Learned estimates of DFT results for possibly hypothetical materials (not simulated directly):

When 1L BiOCl in contact with HfTe2 is calculated with ML-r²SCAN+rVV10 with HSE06 band edges (remark: this method failed a lab check), the n-type SBH is 0.19 eV.
We ran ML-r²SCAN+rVV10 with HSE06 band edges on 1L MoSSe (S side down) in contact with HfSiS (remark: this method failed a lab check) and found that its n-type SBH is 0.48 eV.
When 1L WS2 in contact with Ag(100) is calculated with ML-r²SCAN+rVV10 with HSE06 band edges (remark: this method failed a lab check), the n-type SBH is 0.49 eV.
We ran ML-r²SCAN+rVV10 with HSE06 band edges on 1L PbI2 in contact with Cr(110) (remark: this method failed a lab check) and found that its n-type SBH is 1.04 eV.